Estimated by a model fitted to DFT

monoclinic HfO2, Co_{i}–Ca_{Hf} pair by ML-DFT-HSE06 → binding energy of the complex for neutral defects (isolated defects minus complex) 5.88 eV
CuAu-I ordered In0.5Ga0.5As, Sn_{In}–Nb_{In} pair, ordered alloy by surrogate DFT-HSE06 → binding energy of the complex for (Nb_{In}–Sn_{In})^3+ formed from Nb_{In}^2+ + Sn_{In}^+ (isolated defects minus complex) -0.51 eV
Si2N2O [Cmc21], As on N's site next to interstitial H by ML-DFT-HSE06 → binding energy of the complex for (As_{N}–H_{i})^- formed from As_{N}^0 + H_{i}^- (isolated defects minus complex) 0.56 eV
wurtzite ZnO [P63mc], As on Zn's site next to interstitial Ni by surrogate DFT-HSE06 → binding energy of the complex for (As_{Zn}–Ni_{i})^2+ formed from As_{Zn}^+ + Ni_{i}^+ (isolated defects minus complex) -0.17 eV
2H-Se2W, Mg_{W}–Al_{W} pair by ML-DFT-HSE06 → binding energy of the complex for neutral defects (isolated defects minus complex) 1.01 eV
monoclinic ordered Hf0.5Zr0.5O2 [Pc], Hf_{i}–La_{Hf} pair, ordered alloy by ML-predicted DFT-HSE06 → binding energy of the complex for (La_{Hf}–Hf_{i})^+ formed from La_{Hf}^- + Hf_{i}^2+ (isolated defects minus complex) 0.72 eV
2H-MoS2 [P6_3/mmc], Cl_{S}–C_{Mo} pair by estimated DFT-HSE06 → binding energy of the complex for (C_{Mo}–Cl_{S})^0 formed from C_{Mo}^- + Cl_{S}^+ (isolated defects minus complex) 1.18 eV
cubic C [Fd-3m], N_{i}–P_{C} pair by estimated DFT-HSE06 → binding energy of the complex for neutral defects (isolated defects minus complex) 3.33 eV
anatase (O2Ti), Co_{i}–Nb_{Ti} pair by estimated DFT-HSE06 → binding energy of the complex for (Nb_{Ti}–Co_{i})^4+ formed from Nb_{Ti}^+ + Co_{i}^3+ (isolated defects minus complex) -0.27 eV
InP, Mn_{In}–Ca_{In} pair by ML-predicted DFT-HSE06 → binding energy of the complex for (Ca_{In}–Mn_{In})^2- formed from Ca_{In}^- + Mn_{In}^- (isolated defects minus complex) -0.23 eV
GaN, Zr_{Ga}–Sn_{Ga} pair by surrogate DFT-HSE06 → binding energy of the complex for neutral defects (isolated defects minus complex) -0.28 eV
monoclinic O2Zr, Nb_{Zr}–In_{Zr} pair by estimated DFT-HSE06 → binding energy of the complex for (In_{Zr}–Nb_{Zr})^2- formed from In_{Zr}^- + Nb_{Zr}^- (isolated defects minus complex) -0.13 eV
Cu2O [Pn-3m], Li on Cu's site next to Te on O's site by surrogate DFT-HSE06 → binding energy of the complex for (Li_{Cu}–Te_{O})^+ formed from Li_{Cu}^0 + Te_{O}^+ (isolated defects minus complex) 0.53 eV
4H-SiC [P63mc], Bi on C's site next to In on C's site by ML-DFT-HSE06 → binding energy of the complex for (Bi_{C}–In_{C})^2- formed from Bi_{C}^- + In_{C}^- (isolated defects minus complex) -0.06 eV
AlN, In_{Al}–As_{N} pair by surrogate DFT-HSE06 → binding energy of the complex for (As_{N}–In_{Al})^2+ formed from As_{N}^2+ + In_{Al}^0 (isolated defects minus complex) 0.23 eV
Si, Sb_{Si}–Mg_{Si} pair by ML-predicted DFT-HSE06 → binding energy of the complex for (Mg_{Si}–Sb_{Si})^0 formed from Mg_{Si}^- + Sb_{Si}^+ (isolated defects minus complex) 0.91 eV